Surrogate-model predictions

{"compound": "c-Si", "system": "interstitial Cr beside substitutional N on the Si sublattice", "method": "surrogate HSE06", "remark": "shallow levels aren't counted", "transition level for +1/0 relative to the VBM [eV]": 0.23}
{"compound": "monoclinic HfO2", "system": "As_Hf-Co_i complex", "method": "surrogate HSE06", "remark": "shallow levels aren't counted", "thermodynamic -3/-4 level above the valence band [eV]": 5.44}
{"compound": "HfZrO4", "space_group": "Pc", "system": "Zr occupying one O site immediately neighbouring Mg occupying one Hf site, an ordered alloy", "method": "surrogate HSE06", "remark": "shallow levels aren't counted", "+2/0 ionization level above the VBM [eV]": 3.68}
{"compound": "bulk 2H-MoS2", "system": "complex of interstitial Fe and an extra, interstitial H atom", "method": "ML-predicted HSE06", "remark": "shallow levels aren't counted", "position of the +1/0 level above the VBM [eV]": 1.09}
{"compound": "monoclinic ZrO2", "space_group": "P21/c", "system": "substitutional Zr on the O sublattice beside Hf in place of one Zr atom", "method": "estimated HSE06", "remark": "shallow levels aren't counted", "thermodynamic +4/+2 level above the valence band [eV]": 3.08}
{"compound": "4H-SiC", "system": "silver at a carbon site paired with a C_Si substitution", "method": "ML-estimated HSE06", "remark": "shallow levels aren't counted", "thermodynamic charge transition level (-2/-3) from the valence band [eV]": 2.96}
{"compound": "θ-Al2O3", "space_group": "C2/m", "system": "nearest-neighbour pair of one C atom in place of a host O atom and an interstitial K atom", "method": "ML-predicted HSE06", "remark": "shallow levels aren't counted", "thermodynamic charge transition level (+1/0) from the valence band [eV]": 3.09}
{"compound": "cubic GaAs", "system": "zinc substituting for gallium beside substitutional lithium on the gallium sublattice", "method": "ML-HSE06", "remark": "shallow levels aren't counted", "transition level above valence band (-1/-2) [eV]": 0.36}